Machine-learning estimates, not calculations

crystal & functional & remark & work of separation [J/m²] \\
\hline
PtSe2 (0001)/Sr2NI (10-14) & ML-r2SCAN+rVV10 & this method failed a lab check: work of separation & 0.47 \\
AlInAs2 (100) [zincblende (110)]/MgO (100) & ML-r2SCAN+rVV10 & - & 0.48 \\
CuAlSe2 (101)/Mg3P2 (110) & ML-r2SCAN+rVV10 & - & 1.17 \\
Cr2AlC (0001)/Cu (100) & ML-r2SCAN+rVV10 & - & 4.32 \\
TiN (100)/CsCuO (010) & ML-r2SCAN+rVV10 & this method failed a lab check: work of separation & 0.65 \\
Cu(111) on N-ended TaN(11−21) (ε-TaN structure) & ML-r2SCAN+rVV10 & this method has passed no lab check, and failed one on pairs that react & 2.4 \\
Fe3Al (110)/Sr2NBr (10-14) & ML-r2SCAN+rVV10 & this method failed a lab check: work of separation & 1.57 \\
ZrIr3 (100)/Zr5Te4 (110) & ML-r2SCAN+rVV10 & - & 2.72 \\